# Values estimated by a neural network

[ML-r²SCAN] BaLu2Te4 (space group Pnma): F_vib(298 K) = -66 meV atom⁻¹